Crystal & Symmetry & Theory & Result \\
\hline
TlSrTi2O6F & Immm & ML-HSE06 hybrid DFT & predicted band gap 3.17 eV \\
a-Si$_{0.55}$Mg$_{0.45}$O$_{1.55}$ & - & an ML model of a learned potential & ρ$_{mass}$ 2.55 g/cm3 \\
AgAuAl$_2$Te$_4$(101) surface & I-4, tetragonal & ML-GGA-PBEsol & specific surface energy 0.30 J m⁻² \\
Sc$_5$In$_4$NiRh(01-12) surface & R-3, rhombohedral & ML-r2SCAN+rVV10 & workfunction 3.77 eV \\